Approximate values from a learned model for materials that may not exist.

| crystal | symmetry | system | method | remark | result |
|---|---|---|---|---|---|
| periclase (MgO) | - | Co(Mg) | ML-r2SCAN with HSE06 band edges | further charges may be stable | trap level E_t − E_v (+/0) 2.1 eV |
| 1L-phosphorene in contact with Hf (0001) | - | - | ML-r2SCAN+rVV10 with HSE06 band edges | this method failed a lab check | barrier height Φ_Bn 0.8 eV |
| half-Heusler AlLiSi | - | - | ML-HSE | - | high-frequency dielectric constant ε_∞ 13 |
| Ti5VC6 | C2/m | Ti and V on each other's sites, charge: 0 | ML-r²SCAN | - | ΔE for site exchange of a nearby atom pair 0.0 eV |
| GaBaF5 | P312, no. 149 | - | ML-r²SCAN | - | hole effective mass m_h* 13 mₑ |
| R-3c Al6Ge5 (10-11)/Fd-3m Ag2MoO4 (111) junction | - | - | ML-r2SCAN+rVV10 with HSE06 band edges | - | E_v(film) - E_v(substrate) 2.0 eV |
| Cd3Sc(10-11) surface | P-6m2, no. 187 | - | ML-r²SCAN | - | surface energy per unit area 0.9 J/m^2 |
| CaLi2Se2 | P-3m1, no. 164 | H(i) | an ML model of the study of a defect (r2SCAN, against HSE06's band edges) | further charges may be stable | defect formation energy at mid-gap under the most favorable growth conditions 2.1 eV |
| Pt2Ni14Fe8Mn7Ti(100) surface | I-4m2, no. 119 | - | ML-RPBE | - | COOH adsorption energy using the revised PBE functional of Hammer, Hansen and Nørskov -1.1 eV |
| LaRh3/AlAs (001) interface | - | - | ML-r2SCAN with HSE06 band edges | this method failed a lab check | barrier height Φ_Bn 0.7 eV |
| In2SiO5 | I4_1/acd, no. 142 | 300 K | ML-r²SCAN | - | lattice contribution to thermal conductivity in the isotopically pure limit 6 W/(m·K) |
| amorphous N87Al13 oxide | - | - | ML-r²SCAN | a learned potential made the glass | zero-frequency dielectric constant 6.5 |
| amorphous Zr19Te59P22 | - | - | ML-r²SCAN | a learned potential made the glass | zero-frequency dielectric constant 25 |
| In5Yb2Sr5 | C2/m, no. 12 | - | ML-r2SCAN+rVV10 | - | plasma energy 2.1 eV |
| ScFeCuS4(110) surface | Fdd2, no. 43 | - | ML-BEEF-vdW, on RPBE's structures | - | E_ads(Cl) from BEEF-vdW -0.3 eV |
| Eu2BN2I | P21/m | N vacancy, in the growth that favours it most | ML-r2SCAN with HSE06 band edges | further charges may be stable | formation energy for E_F in the middle of the band gap 1.3 eV |
| MgSnAs2 | P-4m2 | - | ML-HSE | - | high-frequency dielectric constant ε_∞ 10 |
| bcc Mo | - | isolated Cu solute atom | ML-r²SCAN | - | solution energy relative to the elemental solute 1.1 eV |
| a-Y-Si-Al-O-N (cation ratio Y:Si:Al = 46:44:10, N/(N+O) = 0.31) | - | - | ML-r²SCAN | a learned potential made the glass | energy of formation (E_form) -2.7 eV/atom |
| MgRbPTe3 | C2/m, no. 12 | - | ML-r2SCAN+rVV10 | - | ΔH_f -0.6 eV/atom |
| amorphous aluminum magnesium silicon oxide (Mg/(Al+Mg+Si) = 0.15, Si/(Al+Mg+Si) = 0.08) | - | - | an ML model of a learned potential | - | mass density 2.8 g cm⁻³ |
| β-Ga2O3/β-Al0.25In0.5Ga1.25O3, pseudomorphic on β-Ga2O3(−201) | - | - | an ML model of a dielectric-dependent hybrid + spin-orbit coupling | this method failed a lab check | E_v(first layer) - E_v(second layer) -0.4 eV |
| GaRh2Mg3 | Cmmm, no. 65 | - | ML-r²SCAN | - | K_0 100 GPa |
| TiBi2O7 | Pc, no. 7 | - | ML-r2SCAN+rVV10 | - | predicted E_g 0.6 eV |